Q: What does ML-r2SCAN+U give for Al4Ge3O12 (C2/m) (remark: without LO-TO splitting)?
A: The highest zone-center phonon frequency is 914 cm⁻¹.

Task: estimate the ML-r2SCAN+rVV10 result for Y4Sn2Ge3S13 (Cc) (remark: without LO-TO splitting).
Answer: highest zone-center phonon frequency 393 cm⁻¹

Task: estimate the ML-DFT-r2SCAN result for Ba<sub>6</sub>RaSr<sub>2</sub>O<sub>12</sub> (Pca2<sub>1</sub>) (remark: without LO-TO splitting).
Answer: highest zone-center phonon frequency 848 cm⁻¹

Q: What does ML-DFT-r2SCAN give for LiSr<sub>2</sub>ReO<sub>6</sub> (Fm-3m) (remark: without LO-TO splitting)?
A: The highest zone-center phonon frequency is 852 cm⁻¹.

Q: What does ML-DFT-HSE06 give for La<sub>2</sub>MoO<sub>5</sub> (I4/m) (remark: without LO-TO splitting)?
A: The highest zone-center phonon frequency is 760 cm⁻¹.

Q: What does ML-DFT-r2SCAN give for manganese carbodiimide (R-3m) (remark: without LO-TO splitting)?
A: The highest zone-center phonon frequency is 2138 cm⁻¹.

Task: estimate the ML-DFT-r2SCAN result for Ta<sub>2</sub>CO<sub>7</sub> (P1) (remark: without LO-TO splitting).
Answer: highest zone-center phonon frequency 1473 cm⁻¹

Task: estimate the ML-DFT-r2SCAN result for Sc<sub>4</sub>NBrCl<sub>4</sub> (C2/m) (remark: without LO-TO splitting).
Answer: highest zone-center phonon frequency 508 cm⁻¹